Estimated by a model fitted to DFT

crystal, functional, remark, work of interfacial separation [J/m^2]
C2/m NbTe2(10-1) on top of P-3m1 CaMg2Bi2(10-11), ML-r²SCAN+rVV10, this method failed a lab check: work of separation, 0.3
Fd-3m C(100) on top of I4/mcm TlInTe2(110), ML-r²SCAN+rVV10, -, 1.7